Source of all values: a machine-learned model estimating the named method's output, not calculations or measurements. Some random noise has been added.

Using surrogate r2SCAN, we find that the interfacial segregation energy (energy at the preferred interface site, taking the semiconductor interior as zero) for an interface between Os (hcp) and Si(111) containing an interstitial Ni atom (remark: an idealized interface) is -2.18 eV.
In this work, the binding energy (drop in energy from two distant neutral defects to one neutral pair) for Na occupying one Ge site immediately neighbouring the Ge monovacancy in SiGe (F-43m) at the surrogate HSE06 level is about 2.7 eV.
Within the surrogate HSE06 approximation, the defect binding energy (pair and separate parts all uncharged, positive means bound) for Ta at a site normally held by Ti with the Zr_i defect as its nearest neighbour in anatase TiO2 takes the value about -0.4 eV.
In the surrogate r2SCAN+rVV10 description of AgMg(110) bonded to ilmenite-type ZnTiO3(0001) with 9.0 F atoms per square nanometre in between (remark: this method failed a lab check: a work of adhesion's change between two substrates), the work of separation (relaxed, with the impurity staying on whichever surface gives the lower energy) is about 1.1 J/m2.
According to surrogate r2SCAN, the relaxed work of separation for Sc(0001) in contact with In2O3(110) (bixbyite structure) across an interface containing a sheet density of 1.2e15 O atoms per cm² (remark: not checked against measurements) equals 4.6 J/m2.
Within the surrogate r2SCAN approximation, the segregation energy for Nb3Pt (relaxed from COD 1538015) on Si(001) with the F interstitial at the interface (remark: an idealized interface) takes the value -1.44 eV.
With the surrogate r2SCAN functional, the work of adhesion (energy per area to part the interface into relaxed surfaces, leaving the impurity where the energy is lower) for the Ir(001)/YVO4(100) (zircon structure) boundary decorated with 0.58 ML of Ti (remark: not checked against measurements) works out to about 0.89 J/m2.
